Values estimated by a neural network for possibly hypothetical materials (not simulated directly):

trigonal Ge5Te6 in P-3m1, No. 164 by ML-r2SCAN+rVV10 → ε″(633 nm) 43
monoclinic Cu3Pt8RhSe24 in C2/m, No. 12 by ML-r2SCAN+rVV10 → ε″(633 nm) 16
Fe4Pd3RhW24 in P-6m2 by ML-r2SCAN → ε″(633 nm) 29
orthorhombic Hf10In3Sb3O2 in Cmcm, No. 63 by ML-r2SCAN → ε″(633 nm) 20
Zr2Mn23Zn4GeC6 in Pm by ML-r2SCAN → ε″(633 nm) 22
orthorhombic SrCu3Al2 in Cmcm, No. 63 by ML-r2SCAN → ε″(633 nm) 17
cubic Ba12Ag3O4 in Im-3, No. 204 by ML-r2SCAN+rVV10 → ε″(633 nm) 5
monoclinic Pt5Co in C2/m, No. 12 by ML-r2SCAN → ε″(633 nm) 25
Pt5Cd2AlSi7 in Cmm2 by ML-r2SCAN → ε″(633 nm) 13
Sr2NiRh4Si3 in P-4m2 by ML-r2SCAN → ε″(633 nm) 17
cubic ScFeCu4 in F-43m, No. 216 by ML-r2SCAN → ε″(633 nm) 21
monoclinic Y4P2In5 in P2/m, No. 10 by ML-r2SCAN → ε″(633 nm) 17